Estimates, from a fitted model

For each compound: ML-estimated Debye temperature [kelvins]; ML-estimated highest phonon frequency [cm⁻¹]; ML-estimated Young's modulus [GPa]; ML-estimated average atomic volume [Å³]; ML-estimated room-temperature thermal conductivity [W m⁻¹ K⁻¹]
Nb2TaNaAs2O11: 382, 977, 100, 13.65, 1.48
AlAu2Zr: 165, 202, 72, 17.39, 20.4
GaLiRb2P2: 264, 417, 48, 25.3, 1.58
CaP4Rh2: 397, 447, 170, 16.54, 6.7
Ga4SnP10: 388, 430, 100, 20.1, 4.86
Mn2MgCe2: 201, 274, 55, 23.6, 2.02
Sn2CuFeNb2 (No. 122): 334, 288, 180, 17.46, 3.18
LuNi0.68Si2.63Sb0.5 (No. 65): 389, 403, 160, 17.51, 20.9
PtTmSi (No. 62): 282, 342, 170, 17.82, 16.7
RuNd4Sb: 186, 171, 66, 28.3, 0.92
TaY (No. 229): 209, 144, 90, 24.1, 22.1
SiZn5 (R32): 307, 295, 100, 15.67, 43.0
EuIrIn4Co2: 226, 244, 110, 19.42, 7.6
Ni2AgS2: 267, 367, 90, 15.21, 12.8
Os2Cd2Se7: 205, 254, 71, 22.0, 1.80
Sm0.11Ce0.89HoGe: 223, 193, 90, 27.0, 1.42
GaFe2Yb2 (No. 65): 237, 265, 90, 19.38, 4.92
RbH2SeO5 (P-1): 229, 2289, 26, 14.17, 1.01
In5IrSr: 217, 177, 90, 24.1, 33.2
Ni20Ga6Lu3: 339, 308, 180, 12.90, 16.8
Ni20Mn2Pr: 408, 318, 200, 12.12, 33.7
Nd3HfSb5: 232, 184, 100, 26.9, 8.8
Al7Nb3 (No. 217): 559, 418, 240, 16.00, 18.1
InPd2I: 149, 181, 49, 21.5, 17.6